According to ML-HSE06, on the structure from r²SCAN+U, Li2FeScHf4O12 (C2) has an electronic permittivity of 3.95.

At the ML-r2SCAN meta-GGA level, Ag2ZnGeSeS3 (Cm) shows an electronic permittivity by r2SCAN of 7.04.

At the ML-HSE06 hybrid DFT level, AgHfP2O7 (C2) shows an electronic permittivity of 3.14.

At the ML-HSE06 hybrid DFT level, KNa3Au2Bi2 intermetallic (Pm) shows an electronic permittivity of 12.9.

At the ML-r2SCAN meta-GGA level, SrTiTeO6 (P312) shows an electronic permittivity by r2SCAN of 3.68.

According to ML-r2SCAN meta-GGA, lead metaborate (P21/c) has an electronic permittivity of 3.88.

According to ML-HSE06 hybrid DFT, Tl3Ac2BiS6 (P4/mbm) has an electronic permittivity of 7.84.

At the ML-r2SCAN meta-GGA level, La6MnSn2S14 (P3) shows an electronic permittivity by r2SCAN of 6.61.

According to ML-r2SCAN meta-GGA, Ag2Ge(SO4)2 (P-1) has an electronic permittivity of 3.23.

At the ML-r²SCANh level, IrP3O9 (P6322) shows an electronic permittivity of 2.79.

At the ML-HSE06, on the structure from r²SCAN+U level, the strontium iron aluminum oxide Sr2FeAl3O8 (P21) shows an electronic permittivity of 2.88.

According to ML-r2SCAN meta-GGA, Fe6O3(AsO4)4 (C2) has an electronic permittivity of 4.06.

According to ML-r2SCAN meta-GGA, CsNbO2Cl2 (Amm2) has an electronic permittivity of 3.40.

According to ML-r2SCAN meta-GGA, Na4SF2 (Cmmm) has an electronic permittivity by r2SCAN of 2.59.

According to ML-HSE06 hybrid DFT, the lanthanum zirconium selenide La2ZrSe5 (Pnma) has an electronic permittivity of 9.0.

At the ML-PBEsol+U level, AgCuZnSnTe4 (P3) shows an electronic permittivity of 14.3.

At the ML-r2SCAN meta-GGA level, the hafnium zirconium scandium oxide HfZrSc2O7 (R3m) shows an electronic permittivity of 4.47.

According to ML-HSE06 hybrid DFT, PbGe7O16 (Cmmm) has an electronic permittivity of 4.07.

At the ML-r2SCAN meta-GGA level, Ca2CuO2I2 (I4/mmm) shows an electronic permittivity by r2SCAN of 5.16.

According to ML-r2SCAN meta-GGA, the yttrium magnesium sulfide YMgS5 (P63mc) has an electronic permittivity by r2SCAN of 5.29.

According to ML-r2SCAN meta-GGA, LiAl8In2AgSe16 (C2) has an electronic permittivity of 5.61.

According to ML-r²SCAN and HSE06, Ba2CuTeO6 (C2/m) has an electronic permittivity of 3.93.

At the ML-HSE06 hybrid DFT level, BaEuI2F2 (P4mm) shows an electronic permittivity of 3.43.

At the ML-r2SCAN meta-GGA level, Ba7BeGa9B7O32 (Pccn) shows an electronic permittivity by r2SCAN of 3.08.

At the ML-HSE06 hybrid DFT level, the copper niobium oxide Cu4Nb2O9 (P1) shows an electronic permittivity of 4.82.

At the ML-r2SCAN meta-GGA level, Ba3MgAg8Si4S16 (F222) shows an electronic permittivity by r2SCAN of 5.69.

According to ML-r²SCANh, KInAgBiO4 (P1) has an electronic permittivity of 4.32.

At the ML-r2SCAN meta-GGA level, MgHf7O6N6 (Pa-3) shows an electronic permittivity by r2SCAN of 6.05.

According to ML-HSE06 hybrid DFT, the strontium aluminum nitride Sr3Al2N4 (Pnna) has an electronic permittivity of 4.90.

At the ML-r2SCAN meta-GGA level, the gallium zirconium oxide Ga2ZrO5 (Cmcm) shows an electronic permittivity by r2SCAN of 3.94.

At the ML-HSE06 hybrid DFT level, CaTiFeSi3O10 (P2) shows an electronic permittivity of 3.29.

According to ML-HSE06 hybrid DFT, WOS (P-3m1) has an electronic permittivity of 8.4.